Within ML-DD-r2SCANH with spin-orbit coupling, C$_{5}$H$_{9}$N$_{2}$O$_{8}$Sm (C222$_{1}$) (remark: 4f levels left out) is found to have a predicted electronic band gap of 8.78 eV.

Within ML-r2SCAN, MoMgF$_{8}$ (P-42$_{1}$m) (at 300 kelvin) is found to have an isotope-pure lattice thermal conductivity (LTC) of 1.20 W/(m·K).

Within ML-r2SCAN+rVV10, amorphous Sn70W15Ga15 oxide (remark: a learned potential made the glass) is found to have an E of 111 GPa.

Within ML-r2SCAN, amorphous 82.4SiO$_{2}$-12.9La$_{2}$O$_{3}$-4.7Y$_{2}$O$_{3}$ (mol%) (remark: a learned potential made the glass) is found to have a predicted energy gap including band tails of 4.56 eV.